{"compound": "orthorhombic Rb2CoO2", "space_group": "Ibam", "method": "ML-r2SCAN+rVV10", "hole effective mass along the c axis [mₑ]": 4.7}
{"compound": "Hf4V2ZnGa", "space_group": "P4/mmm", "method": "ML-DFT (r2SCAN)", "imaginary part of the interband dielectric function at 2 eV": 21.1}
{"compound": "triclinic HoCu3Sc4O12", "space_group": "P-1", "system": "at 300 K", "method": "ML-r2SCAN+U", "phonon frequency at which cumulative κ_lat reaches 90% of the total [1/cm]": 288}
{"compound": "Y2BiN", "space_group": "Pmmm", "method": "ML-DFT (r2SCAN)", "magnetic moment per atom [μB/atom]": 0.000}
{"compound": "Zr9Mn3In9Ag5Ir6Pd3", "space_group": "Amm2", "method": "ML-DFT (r2SCAN)", "reflectivity at 633 nm [%]": 53.2}
{"compound": "Sc4RhZn3", "space_group": "Pmmm", "method": "ML-DFT (r2SCAN)", "imaginary part of the interband dielectric function at 1.25 eV": 15.7}
{"compound": "orthorhombic Dy3Ni2Ga9", "space_group": "F222", "method": "ML-DFT (r2SCAN)", "remark": "4f moments left out", "magnetic moment per atom [μB/atom]": 0.000}
{"compound": "Sc8NiIn3", "space_group": "P63mc", "method": "ML-DFT (r2SCAN)", "density of states at the Fermi energy [per eV per atom]": 0.519}
{"compound": "tetragonal Al8Fe", "space_group": "I4/mmm", "method": "ML-DFT (r2SCAN)", "magnetic transition temperature from mean-field theory (MFT) [K]": 454}
{"compound": "rhombohedral Mg8O7Se", "space_group": "R3m", "system": "at 300 K", "method": "ML-r2SCAN+rVV10", "median mean free path of heat carriers [nm]": 28.4}
{"compound": "tetragonal BiSn2AlO4", "space_group": "I-42m", "method": "ML-DFT (r2SCAN)", "vl [km/s]": 3.92}
{"compound": "orthorhombic YHfIr", "space_group": "Pnma", "method": "ML-DFT (r2SCAN)", "imaginary part of the interband dielectric function at 2 eV": 14.8}
{"compound": "MgHf2Ti", "space_group": "P4/mmm", "method": "ML-DFT (r2SCAN)", "cohesive energy [eV per atom]": 4.77}
{"compound": "Ag2MgBr4", "space_group": "Cmmm", "method": "ML-r2SCAN+U and HSE06", "high-frequency polarizability α∞ [Å³ per formula unit]": 21.0}
{"compound": "Na3SrBiO5", "space_group": "C2/m", "system": "interstitial O, in the growth that favours it most", "method": "ML-r2SCAN with HSE06 band edges", "remark": "further charges may be stable", "formation energy in the +2 charge state with the Fermi level at the valence band maximum [eV]": 0.32}
{"compound": "CaTiIrO6", "space_group": "P-31c", "method": "ML-r2SCAN shifted to the HSE06 gap", "photon energy at which the direct absorption coefficient reaches 10 μm⁻¹ [eV]": 2.27}